Machine-learning estimates, not calculations

| formula | case | functional | remark | result |
|---|---|---|---|---|
| theta-Al2O3 | nearest-neighbour pair of an empty O lattice site and Cu at an interstitial site | ML-predicted HSE06 | shallow levels aren't counted | ε(+3/+1) − E_V 2.42 eV |
| cubic GaSb | Nb-on-Ga substitution adjacent to an extra Be atom between lattice sites | ML-HSE06 | shallow levels aren't counted | energy of the +2/0 transition above the valence band top 0.39 eV |